Neural-network predictions:

At the ML-r2SCAN level, BaZr(BO3)2 (R-3c) shows a vibrational free energy (50 K) of 91.7 meV/atom.

At the ML-r2SCAN+U level, CaU2O6 (Immm) shows a largest atomic moment of 0.95 μB.

At the ML-r2SCAN+U level, CaPbMoF6 (P-31c) shows a net magnetic moment of 0.318 μB/atom.

At the ML-r2SCAN+rVV10 level, Cs2NaBr3 (Pnma) shows a mean phonon frequency of 82 cm-1.